Estimates, from a fitted model

Answer: the room-temperature ML-estimated direct gap of Y4N2O3 is 1.0 electron volts.

It is well established that the ML-estimated direct band gap of Ga₀.₄La₀.₆N is 2.59 eV.